Surrogate-model predictions

MoP(10-10) on Te(10-10); ML-estimated r²SCAN+rVV10 (remark: this method failed a lab check: work of separation); work of separation 0.57 J/m²
PdHg(101) on NiSb(0001); ML-estimated r²SCAN+rVV10; work of separation 2.53 J/m²
FeNi(101) on Hf(10-10); ML-estimated r²SCAN+rVV10; work of separation 4.03 J/m²
I4/mmm Pt2Si(112) on R-3c Ni3C(10-14); ML-estimated r²SCAN+rVV10; work of separation 3.81 J/m²